Task: estimate the ML-r2SCAN with HSE06's shift result for Al16.1Si11.4Y8.7Hf3.2O49.1N11.5 glass (remark: a learned potential made the glass; this method failed a lab check).
Answer: estimated E_g (Tauc) 4.91 eV

Q: What does ML-r2SCAN with HSE06's shift give for germanium-arsenic-tellurium-selenium glass (30 at.% Ge, 28 at.% As, 4 at.% Te and 38 at.% Se) (remark: a learned potential made the glass; this method failed a lab check)?
A: The estimated E_g (Tauc) is 1.01 eV.

Task: estimate the ML-r2SCAN with HSE06's shift result for amorphous S72Mg19P9 oxide (remark: a learned potential made the glass; this method failed a lab check).
Answer: estimated E_g (Tauc) 6.86 eV

Task: estimate the ML-r2SCAN with HSE06's shift result for molybdenum-tellurium-selenium glass (36 at.% Mo, 48 at.% Te and 16 at.% Se) (remark: a learned potential made the glass; this method failed a lab check).
Answer: estimated E_g (Tauc) 1.41 eV

Q: What does ML-r2SCAN with HSE06's shift give for Ta-Hf-Zr-O glass (cation ratio Ta:Hf:Zr = 37:34:29) (remark: a learned potential made the glass; this method failed a lab check)?
A: The estimated E_g (Tauc) is 4.86 eV.

Task: estimate the ML-r2SCAN with HSE06's shift result for Te-Nb-Si-O glass (cation ratio Te:Nb:Si = 61:26:13) (remark: a learned potential made the glass; this method failed a lab check).
Answer: estimated E_g (Tauc) 3.67 eV

Task: estimate the ML-r2SCAN with HSE06's shift result for amorphous Zr50Si20La17Nb13 oxide (remark: a learned potential made the glass; this method failed a lab check).
Answer: estimated E_g (Tauc) 4.73 eV

Q: What does ML-r2SCAN with HSE06's shift give for Nb-Si-Zr-O glass (cation ratio Nb:Si:Zr = 68:21:11) (remark: a learned potential made the glass; this method failed a lab check)?
A: The estimated E_g (Tauc) is 4.31 eV.